Formula	Symmetry	Case	Theory	Result
LuYGa6(10-12) slab	P63/mmc	-	ML-r2SCAN	C adsorption energy (r2SCAN) 2.79 eV
NpGa3(211) slab	Pm-3m	-	ML-RPBE	adsorption energy of OH calculated with the RPBE functional -1.10 eV
LuCu2Ga(0001) slab	P63/mmc	-	ML-r2SCAN	r²SCAN adsorption energy of H2O -1.13 eV
Ni3Ge4	C2/m	(31-1) surface	an ML model of the study of adsorption in HSE06+D4 (starting from r²SCAN's structures)	OH adsorption energy (HSE06+D4) -0.30 eV
AcY6AsP5	Fm-3m	(111) surface	ML-RPBE	energy of oxygen adsorption with the revised Perdew–Burke–Ernzerhof (RPBE) functional -2.19 eV
TaCo3(101) slab	I4/mmm	-	ML-r2SCAN	r²SCAN adsorption energy of CO -2.42 eV
Zr3Ga2C	P4132	(110) surface	ML-RPBE	energy of oxygen adsorption with the revised Perdew–Burke–Ernzerhof (RPBE) functional -2.42 eV
HgGaAsTe(11-20) slab	R3m	-	ML-RPBE	energy of nitrogen adsorption with the revised Perdew–Burke–Ernzerhof (RPBE) functional 1.61 eV